{"compound": "Sn impurity in Pd at T = 800 K", "method": "ML-r²SCAN", "Gibbs free energy of grain boundary segregation [eV]": -0.2}
{"compound": "H in Ag at 850 K", "method": "ML-r²SCAN", "Gibbs free energy of grain boundary segregation [eV]": 0.0}